Estimated by a model fitted to DFT

| crystal | space group | case | theory | result |
|---|---|---|---|---|
| wurtzite zinc oxide | - | F<sub>i</sub>-Ag<sub>Zn</sub> associate | estimated HSE06 | pairing energy (energy cost of separating the pair) for neutral pair from neutral constituents 0.75 eV |
| zinc-blende SiGe | - | V<sub>Si</sub>-In<sub>Ge</sub> associate, an ordered alloy | ML-estimated HSE06 | pairing energy (energy cost of separating the pair) for In<sub>Ge</sub><sup>1-</sup> + V<sub>Si</sub><sup>1+</sup> -> (In<sub>Ge</sub>-V<sub>Si</sub>)<sup>0</sup> 1.34 eV |
| C-type yttrium oxide | - | Ca<sub>Y</sub>-B<sub>Y</sub> associate | ML-estimated HSE06 | pairing energy (energy cost of separating the pair) for B<sub>Y</sub><sup>1-</sup> + Ca<sub>Y</sub><sup>1-</sup> -> (B<sub>Y</sub>-Ca<sub>Y</sub>)<sup>2-</sup> -0.05 eV |
| 2H-tungsten diselenide | P6<sub>3</sub>/mmc | Fe<sub>i</sub>-Nb<sub>W</sub> associate | ML-HSE06 | pairing energy (energy cost of separating the pair) for Nb<sub>W</sub><sup>1-</sup> + Fe<sub>i</sub><sup>2+</sup> -> (Nb<sub>W</sub>-Fe<sub>i</sub>)<sup>1+</sup> 0.95 eV |
| β-silicon nitride | - | Te<sub>N</sub>-C<sub>Si</sub> associate | ML-HSE06 | pairing energy (energy cost of separating the pair) for Fermi level at the valence band maximum 1.95 eV |
| diamond-cubic germanium | - | Cl<sub>i</sub>-As<sub>Ge</sub> associate | ML-estimated HSE06 | pairing energy (energy cost of separating the pair) for neutral pair from neutral constituents 0.62 eV |
| 2H-molybdenum disulfide | - | V<sub>S</sub>-B<sub>Mo</sub> associate | ML-HSE06 | pairing energy (energy cost of separating the pair) for B<sub>Mo</sub><sup>1-</sup> + V<sub>S</sub><sup>0</sup> -> (B<sub>Mo</sub>-V<sub>S</sub>)<sup>1-</sup> 1.03 eV |
| B1 magnesium oxide | - | Zn<sub>Mg</sub>-B<sub>Mg</sub> associate | ML-predicted HSE06 | pairing energy (energy cost of separating the pair) for Fermi level in the middle of the gap 0.51 eV |